cubic lanthanum aluminate (110) on a Sr$_3$GeO(010) substrate by ML-r²SCAN+rVV10 (remark: this method failed a lab check) -> work of separation 1.26 J m-2
Y$_4$C$_5$(110) on a hexagonal cobalt(0001) substrate by ML-r²SCAN+rVV10 (remark: this method failed a lab check) -> work of separation 2.63 J m-2